Machine-learning estimates, not calculations

cubic V3Sb(100) on a hexagonal Yb3Si5(10-11) substrate
functional: estimated r²SCAN+rVV10
work of separation W_sep: 2.85 J/m2